Machine-learning estimates, not calculations

Formula; Functional; Remark; Result
MnPt(101) on a BaPdS2(110) substrate; ML-r2SCAN+rVV10; this method failed a lab check: work of separation; work per unit area to separate the interface into two free surfaces 1.5 J/m2
Mo3Si(100) on a Sb2TeSe2(0001) substrate; ML-r2SCAN+rVV10; this method failed a lab check: work of separation; work per unit area to separate the interface into two free surfaces 2.3 J/m2
Sc5Ge3(10-10) on a rhombohedral BaTiO3(11-20) substrate; ML-r2SCAN+rVV10; this method failed a lab check: work of separation; work per unit area to separate the interface into two free surfaces 2.4 J/m2
Zr3Al3C5(0001) on an YSi(010) substrate; ML-r2SCAN+rVV10; -; work per unit area to separate the interface into two free surfaces 1.9 J/m2
Immm Nb3B4(001) on P42/nmc ZrO2(001); ML-r2SCAN+rVV10; this method failed a lab check: work of separation; work per unit area to separate the interface into two free surfaces 2.5 J/m2
LaRu2(100) on a CoGa(110) substrate; ML-r2SCAN+rVV10; -; work per unit area to separate the interface into two free surfaces 3.2 J/m2
Ni(111)/W2B(101); ML-r2SCAN+rVV10; this method has passed no lab check, and failed one on pairs that react; reversible work per unit area to separate the interface into two free surfaces 5 J/m2
P-3m1 SiTe2(0001) on Pnnm Zr2Se(010); ML-r2SCAN+rVV10; -; work per unit area to separate the interface into two free surfaces 2.5 J/m2